Machine-learning estimates, not calculations

1. 4H-SiC (space group P63mc), Pd substituting for C paired with an extra Cl atom between lattice sites at nearest-neighbour distance: ML-estimated HSE06 (remark: shallow levels aren't counted) thermodynamic +1/0 level above the valence band 1.53 eV
2. monoclinic HfO2, arsenic atom occupying a hafnium site next to silicon substituting for hafnium: ML-predicted HSE06 (remark: shallow levels aren't counted) transition level above valence band (+2/+1) 0.56 eV